Crystal	Symmetry	System	Theory	Remark	Result
Y3CuGa3Sn2	P-62m	(10-10) surface	ML-r2SCAN	-	surface energy 0.93 J/m²
crystalline CuTc/amorphous HfO2 interface, interfacial oxygen 7 nm⁻²	-	-	ML-r2SCAN	a learned potential made the glass; this method failed a lab check	effective work function 5.24 eV
amorphous Ta73Si19Cu8 alloy	-	-	ML-r2SCAN	a learned potential made the glass	formation energy -0.10 eV/atom
a-Si0.55Sr0.31B0.14O0.572N0.699	-	-	ML-r2SCAN+rVV10	a learned potential made the glass	Young's modulus 92 GPa
KAg2VS4	Ama2, orthorhombic	-	ML-r2SCAN+rVV10	-	mean electron effective mass 5.0 electron masses
V(110) on Sc2Si2O7(110) (thortveitite structure)	-	-	ML-r2SCAN+rVV10	this method failed a lab check	work of separation 1.94 J/m²
Sn2Ge2O5	P-3m1	(0001) surface	an ML model of the study of adsorption in HSE06+D4 (starting from r2SCAN's structures)	-	adsorption energy of H by HSE06+D4 0.87 eV
MgBe8P6	P2/m, monoclinic	-	ML-r2SCAN+rVV10	-	predicted band gap 0.89 eV